ML-HSE gives the low-temperature Ru2Ge3 (110) surface (from the bulk band edges) an E_vac − E_CBM of 3.70 eV.
ML-r2SCAN+U gives Mg3Al2MoO9 (space group C2/m) an isochoric specific heat capacity (298 K) of 0.713 J g⁻¹ K⁻¹.
ML-r2SCAN+rVV10 and r2SCAN gives NaPrSe2 (space group R-3m) a highest polar longitudinal optical phonon frequency of 218 1/cm.
ML-r²SCAN gives NaCu15Mo8O32 (space group C2) an isochoric specific heat capacity (298 K) of 0.480 J g⁻¹ K⁻¹.
ML-r2SCAN+rVV10 predicts that Pnma MoO3(100) on R-3m KDyS2(10-14) has an interface dipole barrier of 1.66 eV.
ML-r2SCAN+rVV10 gives a-Ge–Si–Se (31 at.% Ge, 25 at.% Si and 44 at.% Se) (remark: a learned potential made the glass) an average bond length of 2.399 Å.
ML-r²SCAN predicts that BaPtAl2Ge (space group Imm2) has an rms electron group velocity at EF of 6.37 ×10⁵ m/s.
ML-r²SCAN gives CaMg4Al2Ga5Cu (space group P31m) a ρλ figure of merit along the worst transport axis of 25.4 ×10⁻¹⁶ Ω m².
ML-r2SCAN+rVV10 with HSE06 band edges gives Pbcm CaNb2O4(010) with a Fm-3m Ag(110) overlayer (remark: this method failed a lab check) a barrier height ΦBp of -0.02 eV.
ML-r2SCAN+U and HSE06 gives CaMo2O4 (space group C222_1) a maximum g33 over all directions of 6 mV m/N.
ML-r²SCAN gives MgCdSrF6 (space group P42nm) a net magnetic moment μ of 0.000 μB per atom.
ML-r²SCAN predicts that AlCuZnSiS4 (space group I4/mmm) (temp. 300 K) has a median mean free path Λ of thermal energy carriers of 109 nm.
ML-r²SCAN gives ScOs2 (space group P31m) a degree of transport spin polarisation of -1 %.
ML-r²SCAN gives VNi8B2 (space group C2/m) a ΔEf with SOC of -0.21 eV per atom.
ML-r²SCAN gives Sr3HfBi4Se4O7 (space group C2) a D_calc of 7.26 g cm⁻³.
ML-r2SCAN+U predicts that PtCr2MnO6 (space group R3) (temp. 300 K) has a polycrystalline lattice thermal conductivity (100 nm grain size) of 9.9 W/m·K.